Values estimated by a neural network for real and hypothetical materials

We ran ML-r2SCAN meta-GGA on amorphous SiO2/HfO2 with a mixed-oxide dipole layer (50% Ac, 50% Ti) (remark: a learned potential made the glass; this method failed a lab check; the HfO2 is largely crystalline) and found that its threshold shift is -0.376 V.
When amorphous SiO2/HfO2 with an oxide layer of 75% Be and 25% Ge is calculated with ML-r2SCAN meta-GGA (remark: a learned potential made the glass; this method failed a lab check; the HfO2 is largely crystalline), the threshold shift is 0.133 V.